{"formula": "monoclinic PdPt2Au4", "sg": "C2/m, No. 12", "xc": "ML-r²SCAN+rVV10", "plasma frequency ωp [eV]": 5.6}
{"formula": "orthorhombic Al2Rh3Sn5", "sg": "Cmc21, No. 36", "xc": "ML-r²SCAN", "plasma frequency ωp [eV]": 3.3}
{"formula": "tetragonal Y15Cu4Sb5Rh8", "sg": "I4/mcm, No. 140", "xc": "ML-r²SCAN", "plasma frequency ωp [eV]": 1.9}
{"formula": "tetragonal CdTiSTe2", "sg": "P4/nmm, No. 129", "xc": "ML-r²SCAN+rVV10", "plasma frequency ωp [eV]": 2.1}
{"formula": "orthorhombic Sc2Mn2AsPPd2", "sg": "Amm2, No. 38", "xc": "ML-r²SCAN", "plasma frequency ωp [eV]": 2.0}
{"formula": "EuCd2As2", "sg": "P-3m1", "xc": "ML-r²SCAN+rVV10", "plasma frequency ωp [eV]": 0.8}
{"formula": "orthorhombic Sc2MgNi2", "sg": "Immm, No. 71", "xc": "ML-r²SCAN", "plasma frequency ωp [eV]": 4.1}
{"formula": "monoclinic TiZr2Se6", "sg": "C2/m, No. 12", "xc": "ML-r²SCAN+rVV10", "plasma frequency ωp [eV]": 0.9}
{"formula": "monoclinic ordered Ba1.5Ca0.5Au", "sg": "C2/m, No. 12", "xc": "ML-r²SCAN", "plasma frequency ωp [eV]": 2.1}
{"formula": "monoclinic MgRhGa2", "sg": "P21/c, No. 14", "xc": "ML-r²SCAN", "plasma frequency ωp [eV]": 2.4}
{"formula": "tetragonal CaAg6Ge2", "sg": "P4/mmm, No. 123", "xc": "ML-r²SCAN", "plasma frequency ωp [eV]": 5.5}
{"formula": "Rh4Al2GaSn", "sg": "P4/mmm", "xc": "ML-r²SCAN", "plasma frequency ωp [eV]": 5.1}
{"formula": "monoclinic Sr3Pd2Si4", "sg": "C2/m, No. 12", "xc": "ML-r²SCAN", "plasma frequency ωp [eV]": 3.5}
{"formula": "Ti3ZnNi2", "sg": "Pmma", "xc": "ML-r²SCAN", "plasma frequency ωp [eV]": 2.8}
{"formula": "orthorhombic Hf4Sc2Ge2B3As", "sg": "Cmcm, No. 63", "xc": "ML-r²SCAN", "plasma frequency ωp [eV]": 2.9}
{"formula": "orthorhombic Tb3NpMn2Si3Pt3", "sg": "Pnma, No. 62", "xc": "ML-r²SCAN", "r2SCAN plasma frequency [eV]": 1.4}
{"formula": "rhombohedral VInCu3Ni8S17", "sg": "R3m, No. 160", "xc": "ML-r²SCAN", "plasma frequency ωp [eV]": 1.7}
{"formula": "orthorhombic CaMg14Bi", "sg": "Amm2, No. 38", "xc": "ML-r²SCAN", "plasma frequency ωp [eV]": 4.2}
{"formula": "tetragonal Ti5Al4Fe", "sg": "P4/mmm, No. 123", "xc": "ML-r²SCAN", "plasma frequency ωp [eV]": 3.2}
{"formula": "orthorhombic TiNb4N14", "sg": "Cmmm, No. 65", "xc": "ML-r²SCAN", "plasma frequency ωp [eV]": 2.9}
{"formula": "RuZnSn", "sg": "I4/mmm", "xc": "ML-r²SCAN", "plasma frequency ωp [eV]": 3.9}
{"formula": "cubic SrAu3Zn", "sg": "Fd-3m, No. 227", "xc": "ML-r²SCAN", "plasma frequency ωp [eV]": 4.8}
{"formula": "orthorhombic SrCa4Mg", "sg": "Pmma, No. 51", "xc": "ML-r²SCAN", "plasma frequency ωp [eV]": 2.7}
{"formula": "cubic PdMn4Au", "sg": "F-43m, No. 216", "xc": "ML-r²SCAN", "plasma frequency ωp [eV]": 2.5}